Please note that all values here are machine-learned estimates of the indicated method's results, not actual calculations or measurements. Some random noise has been added.

The ML-r2SCAN meta-GGA prediction for the dopant segregation energy of one Zn atom in an interstitial position at the plane of contact between Os and Si(111) (remark: an idealized interface) is about -1.3 eV.
Q: What is the ML-r2SCAN meta-GGA segregation energy (negative when the best interface site is more stable than a site inside the semiconductor) for the Ru interstitial at the interface that Si(111) forms with Er5Si3 (Mn5Si3 type) (remark: an idealized interface)? A: -2.1 eV.
With ML-r2SCAN meta-GGA, the minimum segregation energy (interface minus semiconductor interior, at the most favourable site) for Te occupying one Si site at the interface between Pt2Si (ThH2 type) and SiGe(110) (remark: an idealized interface) is -1.5 eV.
The predicted solute segregation energy (energy with the dopant at its preferred interface site less that with it in the semiconductor) for interstitial Mn placed at the Ta2B-on-Si(110) interface (remark: an idealized interface), using ML-r2SCAN meta-GGA, is -2.3 eV.
The ML-r2SCAN meta-GGA dopant segregation energy for the Mn_i defect at the interface of W5Si3 on Si(111) (remark: an idealized interface) is about -2.8 eV.
Next is an interface between NiGe (MnP type) and Ge(001) containing Sb occupying one Ge site (remark: an idealized interface), where ML-r2SCAN meta-GGA puts the solute segregation energy (energy with the dopant at its preferred interface site less that with it in the semiconductor) at -1.44 eV.
The ML-r2SCAN meta-GGA number for the minimum segregation energy (interface minus semiconductor interior, at the most favourable site) of Mn at an interstitial site at the buried interface of ZrGe-covered SiGe(110) (remark: an idealized interface) is about -2.40 eV.
With exchange and correlation described by ML-r2SCAN meta-GGA, the solute segregation energy (energy with the dopant at its preferred interface site less that with it in the semiconductor) for Fe at an interstitial site at the junction of Sc5Sn3 and Si(001) (remark: an idealized interface) is -1.8 eV.
The short answer is that the ML-r2SCAN meta-GGA segregation energy (energy change on moving the dopant from inside the semiconductor to its most stable interface site) for an interface between amorphous Tb2O3 and Si(001) containing the Sc_i defect (remark: an idealized interface; a learned potential made the glass) is -3.72 eV.
